However they are worded, all statements below give machine-learned estimates of the named method's results, not calculations or measurements. Some random noise has been added.

The dopant segregation energy (positive if the dopant prefers the semiconductor interior to every interface site) for an extra Li atom between lattice sites at the interface between amorphous SiO2 and Si (100) (remark: an idealized interface; a learned potential made the glass), according to ML-estimated r2SCAN, is -1.31 eV.
[ML-estimated HSE06] The E_bind (neutral defects, positive if bound) for the (Hf_Ge + Ba_Ge) complex in zinc-blende SiGe (long-range-ordered alloy) is 0.97 eV.
For reference, the ML-estimated HSE06 binding energy of the complex (neutral defects, energy released on pairing) for the Ca_Si–As_O center in zircon (ZrSiO4) is 5.1 eV.
This section concerns the complex formed by interstitial Cu and interstitial F in alpha-quartz silicon dioxide (P3221), whose binding energy (positive if they attract) (between neutral defects) in ML-estimated HSE06 is about 4.9 eV.
The interstitial trapping energy that ML-estimated HSE06 assigns to a vacancy decorated with one Bi on adjacent substitutional sites in α-germanium after capturing an interstitial Zn atom (remark: all defects neutral) is 3.8 eV.
ML-estimated HSE06 neutral-pair binding energy for an extra Zn atom on the monolayer as a nearest neighbour of the Cr-on-Mo substitution in 1L-MoSe2: 1.2 eV.
